# ML estimates for real and hypothetical materials (not simulated directly)

When Fe3BAs (C2/m) is calculated with ML-r2SCAN, the unscreened plasma energy of free electrons is 2.63 eV.

When Sr2PtCu4Si3 (P-4m2) is calculated with ML-r2SCAN, the unscreened plasma energy of free electrons is 4.97 eV.

When In$_2$Ta$_7$ (P-31m, No. 162) is calculated with ML-r2SCAN, the unscreened plasma energy of free electrons is 3.37 eV.

When Mg$_3$Au$_4$Ni (P4/nbm, No. 125) is calculated with ML-r2SCAN, the unscreened plasma energy of free electrons is 6.23 eV.